Machine-learning estimates, not calculations

At the surrogate HSE06 level, P on O's site next to interstitial F in monoclinic HfO2 shows a binding energy when E_F lies at the host's own trapped hole's level of 1.18 eV.
At the ML-estimated HSE06 level, Mn_i, q = +2 in hafnon, HfSiO4 shows an activation energy for migration of 0.37 eV.
At the ML-HSE06 level, one W atom in place of a host Ge atom immediately neighbouring Al at a site normally held by Ge in hexagonal GeO2 (remark: shallow levels aren't counted) shows a position of the 0/-1 level above the VBM of 4.32 eV.
At the ML-HSE06 level, one Al atom in place of a host Zn atom directly beside an interstitial Cr atom in wurtzite ZnO (space group P63mc) (remark: shallow levels aren't counted) shows a depth of the +2/+1 level below the CBM of 0.74 eV.